A fitted model's guesses for possibly hypothetical materials (not simulated directly)

With ML-r2SCAN+rVV10, we obtain for Cu(001) on TiO2-ended BaTiO3(001) (cubic perovskite type) (remark: this method failed a lab check) a work of interfacial separation per unit area of 1.39 J/m2.

Calculations on As6Ca5Sn2 (space group No. 10) (temp. 300 K) with ML-r²SCAN yield a κL (isotopically pure) of 1.48 W/(m·K).

With ML-r²SCAN, we obtain for AgInSnZr (space group No. 47) a bare plasma frequency ωpl of 5.12 eV.

Calculations on a neutral S vacancy in GeS2Sr4 (space group No. 55) (under sulfur-rich conditions) with ML-r2SCAN+rVV10 yield a defect formation energy of 5.23 eV.

Calculations on LiLa2VO6 (space group C2) with ML-r²SCAN yield a predicted Eg of 3.21 eV.

Calculations on Ba and Mg on each other's sites in BaScMgBi2 (space group I-4m2) (charge: 0) with ML-r2SCAN+rVV10 yield a defect formation energy E_form of a closely spaced antisite pair of 2.33 eV.

With ML-r²SCAN, we obtain for Sc2Ag3TeS4 (space group Fd-3m) a modulus of rigidity of 18.3 GPa.

Calculations on ML ZrSe2 on an Ir(111) electrode with ML-r2SCAN+rVV10 with HSE06 band edges (remark: this method failed a lab check) yield an n-type Schottky barrier height of 0.47 eV.

Calculations on the (100) surface of Sc7Cu3Ge4S3 (space group Pnma) with an ML model of the study of adsorption in HSE06+D4 (starting from r2SCAN's structures) yield an adsorption energy E_ads of CO calculated using HSE06 with the D4 dispersion correction of -1.78 eV.

With ML-r2SCAN+rVV10, we obtain for scheelite CaWO4(001) on cubic InSb(110) (remark: this method failed a lab check) an interface separation energy of 0.28 J/m2.

With ML-r2SCAN with HSE06's shift, we obtain for amorphous Y74Hf18Sc8 oxide (remark: a learned potential made the glass; this method failed a lab check) a predicted Tauc band gap of 5.38 eV.

Calculations on Pd(001) on ScPO4(100) (zircon type) with ML-r2SCAN+rVV10 with HSE06 band edges yield an n-type Schottky barrier height of 2.61 eV.

With ML-r2SCAN+rVV10, we obtain for Ag2PRbS6SrTe (space group No. 121) a modulus of rigidity of 13.7 GPa.

Calculations on a (100) slab of Ba4FO11Pd2SbTa (space group No. 107) with ML-r²SCAN yield a surface energy σ of 0.97 J/m2.

Calculations on a dilute Si solute in Ti (space group P63/mmc) with ML-r²SCAN yield a heat of solution ΔH_sol from the pure element of -1.37 eV.

Calculations on ML WSSe (Se side down) on a Mo(100) electrode with ML-r2SCAN+rVV10 with HSE06 band edges (remark: this method failed a lab check) yield an n-type Schottky barrier height of 0.78 eV.

With ML-r2SCAN+rVV10, we obtain for Cr2CuInSe4 (space group No. 63) a formation energy from the elements of -0.59 eV/atom.

Calculations on the interface of In0.125Al0.75Ga0.125As with ZnSe, (001) orientation, at the in-plane lattice constant of GaAs with ML-HSE06 with spin–orbit coupling (remark: this method failed a lab check) yield a conduction band offset (ZnSe relative to In0.125Al0.75Ga0.125As) of -0.20 eV.

With ML-r²SCAN, we obtain for Al2GeO13SiSnZr2 (space group No. 143) an incompressibility of 196 GPa.

Calculations on Si substituting for Ga in Ca11Ga14O32 (space group No. 5) (at the allowed chemical potentials that minimize its formation energy) with ML-r2SCAN with HSE06 band edges (remark: further charges may be stable) yield a defect formation energy with EF halfway between the VBM and CBM of -0.95 eV.

Calculations on the interface between La0.7Ga0.3O1.5 and SiGe with ML-r2SCAN with hybrid band edges (remark: a learned potential made the glass; this method failed a lab check) yield a CBO (La0.7Ga0.3O1.5 relative to SiGe) of 1.99 eV.

Calculations on amorphous Al70Hf16As14 oxide with an ML model of a learned potential yield a mass density of 3.89 g cm⁻³.

With an ML model of a dielectric-dependent hybrid with spin–orbit coupling, we obtain for β-Al1.25In0.25Ga0.5O3/β-Al0.5Ga1.5O3 on β-In0.25Ga1.75O3(010) (remark: this method failed a lab check) a valence band offset (β-Al1.25In0.25Ga0.5O3 relative to β-Al0.5Ga1.5O3) of -0.23 eV.

Calculations on ML MoTe2 on an Au(110) electrode with ML-r2SCAN+rVV10 yield an unrelaxed W_sep of 0.91 J/m2.

Calculations on the interface of Ga0.125In0.875As with GaAs, (001) orientation, at the in-plane lattice constant of GaSb with ML-HSE06 with spin–orbit coupling (remark: this method failed a lab check) yield a valence band offset (In0.875Ga0.125As relative to GaAs) of -0.28 eV.

Calculations on Ba3Ga4Sc7 (space group No. 12) with ML-r²SCAN yield a bare plasma frequency ωpl of 1.33 eV.

With ML-r2SCAN+rVV10, we obtain for amorphous Sb0.2Te0.27S0.53 (remark: a learned potential made the glass) a mass density of 4.28 g cm⁻³.

With ML-r²SCAN, we obtain for a (010) slab of Ag2GeS3 (space group No. 9) (from the bulk band edges) an ionization potential (IP) of 5.83 eV.

Calculations on AgF7Tc (space group No. 4) with ML-r2SCAN+U yield a me* of 5.4 mₑ.

Calculations on Mg hopping between interstitial positions in Mg5S2Se3 (space group No. 5) (ion charge: 1, path: the easiest) with ML-r2SCAN+rVV10 on a learned potential's paths yield a diffusion energy barrier of 0.85 eV.

Calculations on C2Cr3Ga2Ti (space group No. 156) with ML-r²SCAN yield a formation energy from the elements of -0.30 eV/atom.

With ML-r²SCAN, we obtain for a dilute Sn solute in Ir (space group No. 225) a heat of solution ΔH_sol from the pure element of 0.57 eV.